Learned estimates of DFT results (not simulated directly).

orthorhombic TbTi2Fe10 in Immm, No. 71 by ML-PBEsol (remark: 4f moments left out) → magnetisation μ0M 1.087 T
YZr4Te8 in F-43m by ML-r2SCAN+rVV10 → spin-orbit-corrected formation energy per atom -1.11 eV/atom